Estimates, from a fitted model

# ML-estimated elastic constant C13 [gigapascals]; ML-estimated enthalpy of formation [eV/atom]; ML-estimated melting point T_m [K]; ML-estimated volume per atom [Å³/atom]; ML-estimated shear modulus [GPa]
GaVO<sub>4</sub>, 81 -2.29 1300 11.91 54
Mn<sub>0.32</sub>Co<sub>2.68</sub>TeO<sub>6</sub> [R-3], 115 -1.41 1600 10.87 64
Na<sub>0.02</sub>Li<sub>0.98</sub>TaO<sub>3</sub>, 84 -2.94 1800 10.60 90
Li<sub>2</sub>Ba<sub>3</sub>H<sub>12</sub>O<sub>10</sub>, 19.8 -1.71 800 10.42 19
IrSr<sub>2</sub>S<sub>4</sub>, 44.8 -1.47 1600 22.7 28
Mo<sub>5</sub>Ge<sub>0.3</sub>Si<sub>0.7</sub>B<sub>2</sub>, 194 -0.39 2500 12.54 140
Gd<sub>0.4</sub>Sm<sub>0.6</sub>FO, 88 -4.15 2200 13.96 63
MgTi2Ga, 66 -0.27 1400 17.37 47
La<sub>1.89</sub>Sr<sub>0.11</sub>CuO<sub>4</sub> [I4/mmm], 96 -2.94 2000 13.79 71
Fe<sub>5</sub>AlB<sub>2</sub>, 122 -0.28 1600 10.08 100
Y<sub>0.04</sub>Zr<sub>0.96</sub> [P6<sub>3</sub>/mmc], 63 -0.07 1900 23.6 35
Li8Si4Ni3O15, 65 -2.51 1700 9.95 56
Rb1.48Mg0.8Ti7.2O16, 91 -3.20 1700 12.50 63
N<sub>1.6</sub>C<sub>0.4</sub>, 9.5 0.64 320 12.50 7.2